Machine-learning estimates, not calculations

orthorhombic bismuth indate (100) on top of tetragonal AlInAs2(100) [zincblende (110)] / ML-estimated r2SCAN+rVV10 / separation work: 1.98 J m-2
iron(110) on top of barium tungstate (101) / ML-estimated r2SCAN+rVV10 (remark: this method failed a lab check: a work of adhesion's change between two substrates) / ideal work of separation (W_sep): 0.62 J m-2